Output of a DFT surrogate for possibly hypothetical materials

Formula; Symmetry; Case; Method; Result
NaCr5Se8; C2/m; at 300 K; ML-DFT-r2SCAN; lattice thermal conductivity (c) 1.00 W/(m K)
Al5P3Se2S; Pmm2; -; ML-r2SCAN shifted to the HSE06 gap; birefringence at 589 nm 0.0193